All results below come from a machine-learned surrogate that estimates what the named method would give; none is a calculation or measurement. Some random noise has been added.

Method: ML-predicted HSE06; property: total binding energy (neutral cluster relative to all its separate neutral parts, positive if bound); structure: a vacant site bordered by two B and two In in substitutional positions in Ge; value: 2.4 eV.
If you need the binding energy (separated minus paired, all defects neutral) for Si at a site normally held by O and one Ta atom in place of a host Ti atom in adjacent positions in the rutile TiO2 lattice, ML-predicted HSE06 gives 0.5 eV.
Estimated binding energy (separated minus paired, all defects neutral) for the first-neighbour pair formed by substitutional In and W at an interstitial site in germanium (ML-predicted HSE06): 1.3 eV.
For reference, the ML-predicted HSE06 neutral-pair binding energy for Si with the Mn interstitial sitting right next to an interstitial Zr atom is 1.2 eV.
System: the TiAl(101)/TaN-ended Ta2N(11-21) (ε-Fe2N structure) interface with 3.9e14 atoms/cm² of F (remark: not checked against measurements); functional: ML-predicted r2SCAN; impurity-modified work of separation: 1.6 J/m2.
Based on ML-predicted r2SCAN, the relaxed film-substrate work of separation for the Zr(0001)/Hf-ended aluminium diboride-type HfB2(0001) junction incorporating Ti at 6.7 atoms per nm² (remark: not checked against measurements) is estimated at 4.1 J/m2.
ML-predicted r2SCAN segregation energy for a single Zn atom replacing Ge located at the Ge(001)/amorphous Ho0.7Si0.3O1.41N0.16 boundary (remark: an idealized interface; a learned potential made the glass): 0.3 eV.
For Pt(001) on lithium niobate-type LiTaO3(10-10) with Si at a coverage of 0.59 ML where the two meet (remark: not checked against measurements), the relaxed work of separation (impurity left on the energetically preferred surface) at the ML-predicted r2SCAN level of theory is 1.08 J/m².
The total binding energy (fully separated minus clustered, neutral charge states throughout) obtained with ML-predicted HSE06 for a vacant site bordered by two Sn and one As in substitutional positions in germanium is 2.5 eV.
